Rough figures, taken from calculations and perturbed at random.

The entry for B substituting for Ge or Si at the Si$_{0.5}$Ge$_{0.5}$/Si(001) heterointerface (sheet concentration of 1.69×10¹⁴ atoms/cm²) (remark: the alloy is an ordered stand-in) records the approximate r2SCAN meta-GGA energy relative to the main interface site (in place of Si, in the third atomic layer of Si) as about 0.0 eV.
Next is a pair made of a H interstitial defect and the O vacancy in monoclinic ZrO$_{2}$ (P2$_{1}$/c), where approximate HSE06 hybrid DFT puts the transition level above valence band (-1/-2) at about 5.8 eV.
The approximate r²SCAN+rVV10 with HSE06 band edges number for the hole barrier of P4/mmm CoPt(100) on P21/m HfSe3(001) (remark: this method failed a lab check: a barrier's change between two metals on one substrate) is 1.4 eV.
When vacancy-assisted diffusion of substitutional Cr on Nb sites in Nb (Im$\bar{3}$m, bcc) is treated with approximate r2SCAN meta-GGA, the solute-vacancy binding energy (positive if they attract) is 0.15 eV.
For reference, the approximate r²SCAN+rVV10 with HSE06 band edges valence offset (film less substrate) for orthorhombic K$_{2}$SO$_{4}$(001)/tetragonal CaGeN$_{2}$(100) is -2.51 eV.
Next is a pair made of Zr on the Hf site and W on the Hf site in m-HfO$_{2}$, where approximate HSE06 hybrid DFT puts the transition level above valence band (+2/+1) at about 2.82 eV.
Method: approximate r2SCAN meta-GGA; property: free energy of segregation to grain boundaries; structure: Al alloyed with P (T = 800 K); value: about -0.4 eV.
With exchange and correlation described by approximate r²SCAN+rVV10, the work of separation for F-43m BeTe(111)B on Pmn21 Cu2HgSiSe4(010) is 0.43 J/m².
With approximate HSE06 hybrid DFT, the binding energy (positive if they attract) (Fermi level at the valence band's top) for Mg on Si's site next to Sn on Si's site in alpha-quartz SiO2 (P3221) (remark: the host may rearrange around Mg_Si–Sn_Si(+2); the host may rearrange around Mg_Si(+1); a lower state of Mg_Si(+1) may be missing) is about 0.77 eV.
For Zn in place of Ga or In at the interface of In0.5Ga0.5As on InP(001) (1.43×10¹⁴ per cm²), approximate HSE06 hybrid DFT gives the energy relative to the main interface site (in place of Ga, in the second atomic layer of In0.5Ga0.5As) as -0.01 eV.
Question: For orthorhombic BaTiO$_{3}$(100)/cubic LiH(100), what is the valence offset (film less substrate) in approximate r²SCAN+rVV10 with HSE06 band edges? Answer: -3.04 eV.
The electron barrier from the first layer into the second that approximate HSE06+SOC assigns to a GaAs$_{1-x}$Sb$_{x}$ (x = 0.75)/In$_{0.5625}$Al$_{0.125}$Ga$_{0.3125}$As heterostructure on InP(001) is about -0.53 eV.
The hole barrier from the first layer into the second that approximate HSE06+SOC assigns to a Si$_{1-x}$Ge$_{x}$ (x = 0.9375)/Si$_{1-x}$Ge$_{x}$ (x = 0.5) heterostructure on Si$_{0.5}$Ge$_{0.5}$(001) is 0.34 eV.
